Rough figures, taken from calculations and perturbed at random

With approximate HSE06, we obtain for F on O's site next to interstitial H in ferroelectric orthorhombic HfO2 a transition level above valence band (+2/0) of 3.33 eV.
Calculations on one Ca atom in place of a host Al atom adjacent to the Ca-on-Al substitution in wurtzite AlN with approximate HSE06 yield a binding energy (positive if they attract) (Ca_Al(+1) + Ca_Al(+1) → Ca_Al–Ca_Al(+2)) of -0.25 eV.